Estimates, from a fitted model

Q: What is the ML-estimated shear modulus G of Cl0.93Pb0.07?
A: 3.94 GPa.

Q: What is the ML-estimated shear modulus G of Zn₀.₂Ni₀.₈Sb?
A: 48.1 GPa.